A fitted model's guesses for real and hypothetical materials (not first-principles results).

Mn3Cu2Mo6As4 in Cm, No. 8 by ML-r²SCAN => bulk modulus K 154 GPa
Ba3SrZn2 in P4/mmm, No. 123 by ML-r²SCAN => bulk modulus K 15.9 GPa
Y6B5Te7 in Pccm, No. 49 by ML-r²SCAN+rVV10 => bulk modulus K 51.8 GPa
HgZn2Te3 in P1, No. 1 by ML-r²SCAN => bulk modulus K 46.3 GPa
Mn3Co4Al in I4/mmm, No. 139 by ML-r²SCAN => bulk modulus K 199 GPa
ThRh2Sb in P21/c, No. 14 by ML-r²SCAN+rVV10 => bulk modulus K 143 GPa
MgCu3Si6Rh2 in Pmc21 by ML-r²SCAN => bulk modulus K 141 GPa
AgIn2Se4 in P-42m, No. 111 by ML-r²SCAN+rVV10 => bulk modulus K 35.6 GPa
Ba7P3N in Imm2, No. 44 by ML-r²SCAN+rVV10 => bulk modulus K 28.2 GPa
Ta2AsSe2 in P63/mmc, No. 194 by ML-r²SCAN => bulk modulus K 46.1 GPa
PdInTe4 in I4mm, No. 107 by ML-r²SCAN => bulk modulus K 48.7 GPa
Zr5Fe4Sn15O48 in P2, No. 3 by ML-r²SCAN+U => bulk modulus K 188 GPa